Estimates, from a fitted model

For each compound: ML-estimated fundamental gap [eV]; ML-estimated fusion temperature [K]
Al2.85Ga0.15In2N5 = 3.18 2063
AsSeBr = 2.02 516
Cu<sub>3</sub>SbS<sub>3.2</sub>O<sub>0.8</sub> = 0.90 923
BaMnO6W = 2.27 1685
Y<sub>0.4</sub>Tb<sub>1.6</sub>Si<sub>2</sub>O<sub>7</sub> (Pnma, #62) = 6.84 2006
KVWO6 = 2.73 1179
BaKS3Sc = 3.03 1654
La3Bi6Rh4Cl3O18 = 1.49 1397
BS0.94Se0.06 = 3.09 1279
SrTe<sub>4</sub>Sb<sub>2</sub> = 0.46 969
Cs<sub>2</sub>NaZn<sub>3</sub>P<sub>6</sub> = 1.40 1129
TbNb<sub>2</sub>BiO<sub>8</sub> = 3.42 1701
Li<sub>2</sub>Cd<sub>3</sub>Se<sub>3.88</sub>S<sub>0.12</sub>O<sub>12</sub> = 4.85 961
LiGdH<sub>2</sub>S<sub>2</sub>O<sub>9</sub> (P3<sub>1</sub>21, #152) = 6.83 891
FeSn<sub>3</sub>Ge<sub>3</sub>Te<sub>13</sub> = 0.39 790
Sn<sub>0.505</sub>Ge<sub>0.505</sub>In<sub>0.01</sub>Ga<sub>0.01</sub>Te = 0.50 767